Estimates, from a fitted model

# ML-estimated optical refractive index; ML-estimated melting point [K]; ML-estimated band-gap energy [eV]
CoMg₃Rb₂Cl₁₀ | 1.61, 810, 4.06
FeSeS₃ | 3.04, 710, 1.27
CaY3LuCO9 | 1.87, 2100, 5.74
NaBiF4 | 1.61, 920, 5.15
Cu5Ru4Br2O12 | 2.83, 1200, 0.94
Li₃ZrH₃O₅ | 1.66, 1100, 5.88
Sr₁.₉₈Ba₀.₀₂Ca₀.₉Cu₂.₁₄O₈Tl₁.₉₆ | 2.59, 1500, 1.43
Zn₀.₉₉Cd₀.₀₁In₂S₄ | 2.52, 1300, 2.80
CsNdW₂O₈ | 2.04, 1600, 4.13
Li₀.₃₉₂K₀.₀₀₈WO₃ | 2.22, 1400, 3.28
CsK3Mn2O6 | 1.91, 1200, 1.68
AuF14K3Pt2 | 1.55, 660, 2.62
In₃Cd₄GdS₁₀ | 2.53, 1300, 2.35
Mo₃Mg₂K₂O₁₂ | 1.72, 1200, 4.10
Na2Ni2(TeO4)3 | 1.88, 1300, 2.69
Cu₃Te₂I₂ | 3.01, 840, 1.15
Cs₄As₂O₅ | 1.71, 920, 4.06
HgRbCl₃ | 1.75, 630, 3.45